1. SnPtCa$_{2}$O$_{6}$ in P2$_{1}$/c, Al dopant on a Sn site: ML-r2SCAN with HSE06 band edges (remark: further charges may be stable) acceptor ionization energy (0/-) 0.4 eV
2. F-43m ScAuSn(110) on P42/mnm SnO2(100), fit 2: ML-r2SCAN+rVV10 with HSE06 band edges valence band offset of the film with respect to the substrate 3.5 eV